Surrogate-model predictions for materials that may not exist (not calculations)

At the ML-r2SCAN+rVV10 level, non-crystalline Se$_{64}$Ti$_{27}$Te$_9$ (remark: a learned potential made the glass) shows a formation energy of -0.85 eV per atom.